Estimates for ideal, clean interfaces

According to surrogate r²SCAN+rVV10, SiO2(100) (rutile structure) with a Ca(111) overlayer (remark: this method failed a lab check: a work of adhesion's change between two substrates) has a work of separation of 1.02 J m⁻².
At the surrogate r²SCAN+rVV10 level, Fm-3m HfC(100) on Pm-3m TbZn(110) shows a work of separation of 2.25 J m⁻².
At the surrogate r²SCAN+rVV10 level, Th3N4(0001) with a RhSi(110) overlayer (remark: this method failed a lab check: work of separation) shows a work of separation of 1.91 J m⁻².
At the surrogate r²SCAN+rVV10 level, monoclinic ZrO2(110) with an As2Te3(001) overlayer shows a work of separation of 0.62 J m⁻².
At the surrogate r²SCAN+rVV10 level, FeSe2(101) with a NdOBr(001) overlayer shows a work of separation of 0.48 J m⁻².
At the surrogate r²SCAN+rVV10 level, Li2O(111) with a MnPt(101) overlayer (remark: this method failed a lab check: work of separation) shows a work of separation of 0.99 J m⁻².
According to surrogate r²SCAN+rVV10, BaAg5(11-21) with a NiAs(10-10) overlayer has a work of separation of 1.66 J m⁻².
According to surrogate r²SCAN+rVV10, TaSi2(11−21) (C40 structure) with a Na(110) overlayer (remark: this method has passed no lab check, and failed one on pairs that react) has a work of separation of 1.29 J m⁻².
At the surrogate r²SCAN+rVV10 level, P6/mmm LaZn5(0001) on P2/c InTaO4(010) (remark: this method failed a lab check: work of separation) shows a work of separation of 1.83 J m⁻².
At the surrogate r²SCAN+rVV10 level, HfO2(010) [Pbca] with a cubic C(100) overlayer shows a work of separation of 3.32 J m⁻².
At the surrogate r²SCAN+rVV10 level, Be(0001) with a Zr5Te6(10-10) overlayer shows a work of separation of 1.29 J m⁻².
According to surrogate r²SCAN+rVV10, CaMg2As2(0001) with a RuO2(110) overlayer (remark: this method failed a lab check: work of separation) has a work of separation of 1.62 J m⁻².
According to surrogate r²SCAN+rVV10, I4/mcm Mo5Si3(100) on P4/nmm ZrSiS(001) has a work of separation of 2.11 J m⁻².
According to surrogate r²SCAN+rVV10, t-HfO2(001) with a LaPt2(100) overlayer (remark: this method failed a lab check: work of separation) has a work of separation of 1.59 J m⁻².
According to surrogate r²SCAN+rVV10, Im-3m Mo(110) on P63/mmc Nb2AlC(10-10) has a work of separation of 3.33 J m⁻².
At the surrogate r²SCAN+rVV10 level, Zr5Al3C(0001) with a PtCoO2(0001) overlayer shows a work of separation of 6.25 J m⁻².